Compound & Space group & Functional & Result \\
\hline
Hf$_6$RhBi$_2$ intermetallic & P-62m, no. 189 & ML-r2SCAN meta-GGA & lowest-energy plasmon 17.3 eV \\
strontium zinc niobate & P-3m1, no. 164 & ML-r2SCAN meta-GGA & valence-band density-of-states effective mass 4.3 m_e \\
chromium disulfide & Fmm2, no. 42 & ML-r2SCAN+rVV10 shifted to the HSE06 gap & direct absorption coefficient at 589 nm 20.8 per μm \\
CuAgAu$_4$ intermetallic & C2/m, no. 12 & ML-r2SCAN meta-GGA & ε$_2$^inter(1 eV) 8.0 \\